Properties predicted by machine learning for real and hypothetical materials (not first-principles results).

| crystal | symmetry | theory | DOS(EF) (with SOC) [per eV per atom] |
|---|---|---|---|
| Mg10ZnIn6 | P-31m | ML-r²SCAN | 0.39 |
| Os2TaIn | Fm-3m | ML-r²SCAN | 0.035 |